ML estimates for materials that may not exist (not first-principles results).

According to ML-r2SCAN+rVV10, Co(0001) on rock salt-type MgO(001) (remark: this method failed a lab check) has a W_sep of 0.87 J/m^2.
At the ML-r2SCAN+rVV10 level, CoAl(110) on ThH2-type Pt2Si(101) (remark: this method failed a lab check) shows a W_sep of 3.14 J/m^2.